- AgSbSe [Cm]: ML-r²SCAN bulk elastic modulus 36.0 GPa
- Th4Ni2Au5 [P2/m]: ML-r²SCAN bulk elastic modulus 109 GPa
- KVO3 [Pm-3m]: ML-r²SCAN bulk elastic modulus 155 GPa
- ScV6Ge6 [P6/mmm]: ML-r²SCAN bulk elastic modulus 162 GPa
- Ba2CuO2Se [P4/mmm]: ML-r²SCAN bulk elastic modulus 72 GPa
- FrPbSb [C2/m]: ML-r2SCAN+rVV10 bulk elastic modulus 16.5 GPa
- MnMo3 [Fm-3m]: ML-PBEsol bulk elastic modulus 266 GPa
- RbGeH3 [R3m]: ML-r2SCAN+rVV10 bulk elastic modulus 12.9 GPa
- InBiSe [Pbam]: ML-r2SCAN+rVV10 bulk elastic modulus 24.8 GPa
- Zr3Ir4 [R-3]: ML-r²SCAN bulk elastic modulus 209 GPa
- LiAlP2S6 [C2]: ML-r2SCAN+rVV10 bulk elastic modulus 31.3 GPa
- IrPd3Sn4 [Pm]: ML-r²SCAN bulk elastic modulus 124 GPa
- BaY2SnBi [P2_1/m]: ML-r²SCAN bulk elastic modulus 39.5 GPa
- ZrAgB [Cmcm]: ML-PBEsol bulk elastic modulus 155 GPa
- Zr3NiAsPd3Rh3 [P-4m2]: ML-r²SCAN bulk elastic modulus 188 GPa
- ZrMn2Fe4Sn6 [Cmmm]: ML-r²SCAN bulk elastic modulus 94 GPa